Neural-network predictions (not simulated directly):

| formula | symmetry | theory | hole effective mass [m_e] |
|---|---|---|---|
| CaPb4Se5 | No. 139 | ML-r2SCAN+rVV10 | 0.183 |